Machine-learning estimates, not calculations

crystal; functional; remark; result
P4mm BaTiO3(100)/P6_3/mmc LaSeF(10-10) interface; ML-estimated r²SCAN+rVV10; -; separation work 0.9 J m⁻²
I4/mmm Hf3Te2(001)/Fm-3m Au(111) interface; ML-estimated r²SCAN+rVV10; -; separation work 0.8 J m⁻²
I4/mmm NbPd3(112)/Im-3m Fe(100) interface; ML-estimated r²SCAN+rVV10; -; separation work 4 J m⁻²
R-3c Al2O3(01-12)/P6_3mc PbI2(0001) interface; ML-estimated r²SCAN+rVV10; -; separation work 0.3 J m⁻²
C2/m TaTe2(20-1) on I4/mmm Pt2Si(101); ML-estimated r²SCAN+rVV10; -; separation work 1 J m⁻²
Cmcm Pd3Te2(021)/Pbam Ca2SnO4(010) interface; ML-estimated r²SCAN+rVV10; this method failed a lab check: work of separation; separation work 1 J m⁻²
Fm-3m LaP(100)/Pm-3m SrTiO3(100) interface; ML-estimated r²SCAN+rVV10; -; separation work 1 J m⁻²
Pm-3m PrMg(100) on F-43m NbRuSb(100); ML-estimated r²SCAN+rVV10; this method failed a lab check: work of separation; separation work 2.6 J m⁻²
F-43m AlP(111)A/R-3m KHoS2(0001) interface; ML-estimated r²SCAN+rVV10; -; separation work 0.3 J m⁻²
I-43d Cu15Si4(100)/P6_3/mmc Zn(0001) interface; ML-estimated r²SCAN+rVV10; -; separation work 2.2 J m⁻²
Cmcm ScSi(010)/Im-3m Nb(111) interface; ML-estimated r²SCAN+rVV10; -; separation work 3 J m⁻²
Pmmn RuB2(110)/P6_3/mmc GaSe(0001) interface; ML-estimated r²SCAN+rVV10; this method failed a lab check: work of separation; separation work 0.4 J m⁻²
P-3m1 ZrTe2(0001)/Fd-3m Ge(110) interface; ML-estimated r²SCAN+rVV10; this method failed a lab check: work of separation; separation work 0.4 J m⁻²
Fm-3m MgS(100) on Ama2 Sr2GeSe4(100); ML-estimated r²SCAN+rVV10; -; separation work 0.4 J m⁻²
P41212 Ti5Si4(100) on P-6m2 ZrTe(11-20); ML-estimated r²SCAN+rVV10; -; separation work 2.4 J m⁻²
Pm-3m SrHg(110) on Fddd SrN6(113); ML-estimated r²SCAN+rVV10; this method failed a lab check: work of separation; separation work 0.7 J m⁻²
P4_2/mnm MgSb2O6(001)/P-3m1 SrMg2Bi2(10-11) interface; ML-estimated r²SCAN+rVV10; -; separation work 2 J m⁻²
I-42d AgGaSe2(101)/Fdd2 Ba3P4(110) interface; ML-estimated r²SCAN+rVV10; -; separation work 0.8 J m⁻²
P-42_1c Pd4S(110)/Cmce P(010) interface; ML-estimated r²SCAN+rVV10; this method failed a lab check: work of separation; separation work 2.4 J m⁻²
Mg(0001) on Ta3N5(011) (pseudobrookite structure); ML-estimated r²SCAN+rVV10; this method failed its lab check; ideal work of separation (W_sep) 1.3 J m⁻²
P6/mmm ThIr5(10-10)/I-42d CuGaSe2(110) interface; ML-estimated r²SCAN+rVV10; this method failed a lab check: work of separation; separation work 2.4 J m⁻²
Pnma Sr2Si(100)/R-3c Ga2O3(10-11) interface; ML-estimated r²SCAN+rVV10; -; separation work 2.1 J m⁻²
P2_1/m NbSe3(001)/I4/mcm Mo5Si3(110) interface; ML-estimated r²SCAN+rVV10; -; separation work 2.3 J m⁻²
Pm-3m MgAu(100)/P6_3/mmc TaS2(0001) interface; ML-estimated r²SCAN+rVV10; -; separation work 2.2 J m⁻²